Estimated by a model fitted to DFT

At the estimated r2SCAN+rVV10 level, a film of TbNiSb (100) (F-43m) on BaHBr (001) (P4/nmm) shows a work of separation W_sep of 0.84 J/m^2.
According to estimated r2SCAN+rVV10, R-3c InF3(10-14) on Fm-3m Cs2TeCl6(110) has a work of separation W_sep of 0.56 J/m^2.